CaCu(CO3)2 [P-1]
functional: ML-HSE06 hybrid DFT
electronic permittivity: 2.94

ScGa4N5 [Cmc2_1], neutral vacancy on the N sublattice (V_{N}), μ_N at the N-rich limit
functional: ML-r2SCAN meta-GGA
formation energy: 3.39 eV

Ge24IrOs11RhAu11 [P-3m1]
functional: ML-r2SCAN, quasi-harmonic to first order
mean linear thermal expansion at 300 K by r2SCAN: 9.0 10⁻⁶/K

YPdSi [P2_13], Pd/Si site exchange, charge: 0
functional: ML-r2SCAN meta-GGA
energy to exchange two nearby atoms: 1.50 eV

ZrRh3 (100) (Pm-3m) contact on BiFeO3 (11-20) (R3c)
functional: ML-r2SCAN+rVV10 with HSE06 band edges
remark: this method failed a lab check
electron barrier: 1.20 eV

crystalline InTc gate on HfO2, interfacial oxygen 2 nm⁻²
functional: ML-r2SCAN meta-GGA
remark: a learned potential made the glass
unrelaxed work of separation: 1.80 J/m²

KMg2InBr6 [R3]
functional: ML-r2SCAN+rVV10
mean electron effective mass: 0.92 electron masses

AgGaS2 (101) (I-42d)/NiTiO3 (0001) (R-3)
functional: ML-r2SCAN+rVV10 with HSE06 band edges
valence offset (film less substrate): 1.23 eV

glassy Nb0.92Ti0.08O2.46
functional: ML-r2SCAN+rVV10
remark: a learned potential made the glass
Young's modulus: 67 GPa

Bi2I4O13 [P2_12_12_1]
functional: ML-r2SCAN+U
hole mass: 6.0 m_e

Rb2KZrSeClF4 [Imm2]
functional: ML-HSE06 hybrid DFT
predicted band gap: 4.66 eV

BaCuAs2O7 [P2_1/c], (10-4) surface
functional: ML-r2SCAN meta-GGA
ionization potential: 6.39 eV